Surrogate-model predictions

surrogate hybrid DFT (HSE06) gives a zirconium dopant on an aluminum site next to nickel in an interstitial position in w-aluminum nitride a binding energy (positive if they attract) (Zr_Al(+1) + Ni_i(+2) → Zr_Al–Ni_i(+3)) of -1.19 eV.
surrogate hybrid DFT (HSE06) gives a lanthanum dopant on an aluminum site next to a silicon dopant on an oxygen site in sapphire (alumina) (remark: shallow levels aren't counted) a transition level above valence band (0/-1) of 4.63 eV.
ML-predicted hybrid DFT (HSE06) gives a vacancy of B next to interstitial N in h-BN in P63/mmc (remark: shallow levels aren't counted) a transition level above valence band (+1/0) of 1.77 eV.
ML-estimated hybrid DFT (HSE06) predicts that As on In's site next to C on P's site in zinc-blende InP in F-43m has a binding energy (positive if they attract) (As_In(0) + C_P(-1) → As_In–C_P(-1)) of 0.28 eV.
ML-hybrid DFT (HSE06) predicts that an oxygen dopant on an arsenic site next to a sulfur dopant on an arsenic site in zinc-blende aluminum arsenide (remark: shallow levels aren't counted) has a transition level below conduction band (+2/0) of 1.22 eV.
ML-hybrid DFT (HSE06) gives chromium in an interstitial position next to lithium in an interstitial position in beta-gallium oxide in C2/m a binding energy (positive if they attract) (Cr_i(0) + Li_i(+1) → Cr_i–Li_i(+1)) of 0.3 eV.
estimated hybrid DFT (HSE06) predicts that an aluminum dopant on a silicon site next to chlorine in an interstitial position in tetragonal hafnium silicate (HfSiO4) in I41/amd has a binding energy (positive if they attract) (Fermi level at mid-gap) of 0.68 eV.
ML-hybrid DFT (HSE06) predicts that O on Te's site next to a vacancy of Zn in ZnTe in F-43m (remark: shallow levels aren't counted) has a transition level above valence band (0/-1) of 0.31 eV.
estimated hybrid DFT (HSE06) gives chlorine in an interstitial position next to fluorine in an interstitial position in hexagonal germanium dioxide (remark: shallow levels aren't counted) a transition level above valence band (+1/0) of 0.8 eV.
ML-predicted hybrid DFT (HSE06) predicts that a zirconium dopant on a gallium site next to vanadium in an interstitial position in wurtzite gallium nitride in P63mc has a binding energy (positive if they attract) (Zr_Ga(+1) + vanadium_i(+1) → Zr_Ga–vanadium_i(+2)) of -0.12 eV.
ML-estimated hybrid DFT (HSE06) gives a tantalum dopant on a molybdenum site next to a tantalum dopant on a molybdenum site in 2H-molybdenum disulfide in P63/mmc a binding energy (positive if they attract) (Ta_Mo(-1) + Ta_Mo(-1) + h⁺ → Ta_Mo–Ta_Mo(-1)) of -0.18 eV.
ML-DFT (r2SCAN) predicts that S_i migration in zinc-blende cadmium telluride (net charge 0) has a migration barrier of 0.57 eV.